These calculated values have been blurred a little, so none is exact

| Crystal | Space group | Case | Method | Remark | Result |
|---|---|---|---|---|---|
| cubic GaAs | - | nearest-neighbor pair of a Be_Ga substitution and As substituting for Ga | approximate HSE06 | - | binding energy at E_F = the conduction band's bottom 0.57 eV |
| 4H-SiC | - | B on interstitial sites in charge state +3 | approximate r2SCAN | - | migration barrier (within the (0 0 1) plane) 1.45 eV |
| LaAlO3 | - | Cl interstitial in the +1 charge state, rhombohedral | approximate r2SCAN | - | migration barrier (in all three dimensions) 1.54 eV |
| cubic Sc2O3 | - | Al_Sc-F_O pair | approximate HSE06 | - | transition level for 0/-1 relative to the VBM 5.73 eV |
| HfSiO4 | - | interstitially diffusing Ta [+2], zircon-type, unpaired electrons: 1 | approximate HSE06 | - | migration enthalpy (along [0 0 1]) 0.23 eV |
| θ-Al2O3 | - | Hf occupying one Al site in the first coordination shell of F occupying one O site | approximate HSE06 | - | defect-pair binding energy for F_O(+1) + Hf_Al(+1) → F_O–Hf_Al(+2) -1.4 eV |
| zinc-blende AlAs | F-43m | nearest-neighbor pair of a H atom at an interstitial site and a H interstitial | approximate HSE06 | - | binding energy for E_F pinned at mid-gap 2 eV |
| sinoite (Si2N2O) | - | F atom occupying an O site next to the Si vacancy | approximate HSE06 | the host may rearrange around F_O–v_Si(0) | 0/-1 level, VBM-referenced 2.4 eV |
| monoclinic HfO2 | - | complex of Nb on the Hf site and the O vacancy | approximate HSE06 | - | binding energy associated with Nb_Hf(0) + v_O(+1) → Nb_Hf–v_O(+1) 0.24 eV |
| YOF | - | Ti on the Y site paired with a Y vacancy with charge -2, rhombohedral | approximate HSE06 | In r2SCAN the search met a form with two or more host atoms on other elements' sites, 2.3 eV under the path's top; The lowest form's or the saddle's largest moves, in the smaller cell and then in HSE06, add up to over 0.8 Å, so HSE06's value is less sure | migration barrier (within the (0 0 1) plane) 3.55 eV |
| Si3N4 | - | P interstitial [-1], β-phase | approximate HSE06 | - | migration energy (along [0 0 1]) 0.54 eV |
| diamond cubic Si | Fd-3m | interstitial O next to interstitial O | approximate HSE06 | - | neutral binding energy 0.67 eV |
| Ge | Fd-3m | Na migration by the interstitial mechanism, diamond-cubic, charge +1 | approximate r2SCAN | - | rate-limiting migration barrier (in all three dimensions) 1.25 eV |
| wurtzite GaN | P63mc | Mn on Ga's site next to interstitial Li | approximate HSE06 | - | energy of the +2/+1 transition below the conduction band bottom 2.93 eV |
| wurtzite AlN | P63mc | complex of a Ge_Al substitution and a N atom at an interstitial site | approximate HSE06 | the host may rearrange around Ge_Al–N_i(-4); Ge_Al–N_i(-4) may not be converged | pair binding energy for a Fermi level at the conduction band's bottom 0.83 eV |
| wurtzite ZnO | - | interstitial Fe atom in charge state +3, unpaired electrons: 5 | approximate r2SCAN | In r2SCAN a form with the displaced host atom further from the guest, or the host further rearranged, lies up to 0.3 eV below the lowest compact form | migration barrier (within the (0 0 1) plane) 0.93 eV |
| rutile TiO2 | - | mobile interstitial Fe with charge +3, unpaired electrons: 3 | approximate r2SCAN | The test that the top is a first-order saddle didn't settle; If the spin changes on the way, to 5 unpaired electrons, the barrier in r2SCAN could be as low as 0.20 eV; In HSE06 the form with 5 unpaired electrons is 0.30 eV lower, and its own barrier is 0.24 eV | activation energy for migration (along [0 0 1]) 0.83 eV |
| cubic BN | - | one H atom in an interstitial position immediately neighbouring one Mg atom in place of a host B atom | approximate HSE06 | - | +1/0 charge-state transition energy above the VBM -0.23 eV |
| 2H-WSe2 | - | Mo at a site normally held by W paired with Cl at a site normally held by Se at nearest-neighbour distance | approximate HSE06 | - | charge-conserving binding energy for Cl_Se(+1) + Mo_W(0) → Cl_Se–Mo_W(+1) -0.3 eV |
| α-quartz SiO2 | P3221 | missing oxygen atom beside arsenic at a silicon site | approximate HSE06 | - | 0/-1 transition level relative to the CBM (downward) 2.24 eV |
| rutile SnO2 | - | F_O-H_i pair | approximate HSE06 | - | Fermi-level-dependent binding energy at the valence band's top -0.38 eV |
| zircon, ZrSiO4 | - | interstitial Cl atoms in the -1 charge state | approximate HSE06 | In r2SCAN a form with the displaced host atom further from the guest, or the host further rearranged, lies up to 0.5 eV below the lowest compact form | migration barrier (along [0 0 1]) 0.47 eV |
| cubic Y2O3 | - | Si on Y's site next to Si on Y's site | approximate HSE06 | the host may rearrange around Si_Y–Si_Y(0) | neutral-state association energy 1.67 eV |
| rutile GeO2 | - | nearest-neighbour configuration of a single Ga atom replacing Ge and substitutional N on the O site | approximate HSE06 | Ga_Ge–N_O(+3) has rearranged away from the named sites | location of ε(+3/-1) above the valence band edge 1.19 eV |
| CuAu-I ordered InGaAs2 | - | complex of C substituting for As and a Te_As substitution, an ordered alloy | approximate HSE06 | - | binding energy for all-neutral constituents 0.67 eV |
| hexagonal La2O3 | - | Si on La's site next to Zr on La's site | approximate HSE06 | the host may rearrange around Si_La–Zr_La(0) | association energy for Si_La(-1) + Zr_La(+1) → Si_La–Zr_La(0) 0.75 eV |
| Ga2O3 | C2/m | Br migration by the interstitial mechanism, β-phase, charge +1 | approximate HSE06 | - | migration energy (along [0 1 0]) 0.26 eV |
| bixbyite In2O3 | Ia-3 | Mo substituting for In immediately neighbouring substitutional Zn on the In site | approximate HSE06 | - | E(+2/+1) − E_VBM 1.19 eV |
| Hf0.5Zr0.5O2 in hafnia's polar orthorhombic form, with Hf and Zr in alternate (001) planes | - | complex of Sr at a Hf site and Y on the Zr site | approximate HSE06 | - | binding energy evaluated at the conduction band's bottom -0.42 eV |
| zinc-blende GaP | - | Sn_Ga-V_Ga pair, q = -2 | approximate HSE06 | - | long-range migration barrier (in all three dimensions) 1.71 eV |
| InGaZnO4 | - | mobile interstitial Pt in the +2 charge state, ordered crystalline | approximate HSE06 | - | energy barrier for diffusion (excluding formation) (along [0 1 0]) 2.38 eV |
| BeO | P63mc | H migration by the interstitial mechanism, wurtzite, charge +1 | approximate HSE06 | - | migration energy (within the (0 0 1) plane) 0.77 eV |